Estimates, from a fitted model

For each compound: ML-estimated formation enthalpy [eV/atom]; ML-estimated volume per atom V₀ [Å³]
Ce0.88La0.12O1.97 is -3.79, 13.57
Ba3Ni2 is -0.05, 37.1
bismuth selenochloride (BiSeCl) is -0.67, 27.4
Ba6Ti5O16 is -3.43, 13.50
Ga2Sn2O7 is -2.04, 11.23
Er2S4O5 is -2.25, 16.05
Sr0.86La0.14FeO3 is -2.38, 11.85
CaGaSiO4F is -3.15, 11.23
ScBr3 is -1.99, 30.5
AgDy5Se8 is -1.84, 25.3
FNi is -1.41, 10.88
LaAl0.1Ni4.9 is -0.27, 14.39
Tb2YbI6Br3 is -1.78, 39.0
Be2S4Sn is -0.87, 18.65
Gd5Cl11 is -2.45, 25.6
Zn0.86Mn0.14Ga2Se4 is -0.79, 24.1
LaCl is -1.88, 26.8
NdTl2 is -0.48, 27.3
LiBrCl2 is -1.08, 24.5
Ga4CO4 is -1.72, 13.92
DyAlFe4 (P6/mmm) is -0.21, 14.79
MnRhZr2 is -0.48, 17.12
HfBr4 (P2/c) is -1.58, 32.5
Ni2Cu is -0.01, 11.16
Al0.05Gd0.95CoO2.968 is -2.59, 10.48
Zn2CO4 is -1.74, 10.99
FeH6SNi7 is -0.11, 7.99
Ho21Cs6ClO34 is -3.59, 16.44
CuCo2 is 0.06, 11.32
TiSnCO5 is -2.10, 13.10
Y4Si23Ni6 (C2/m) is -0.46, 15.63
CsIBr2 (R-3m) is -1.17, 39.3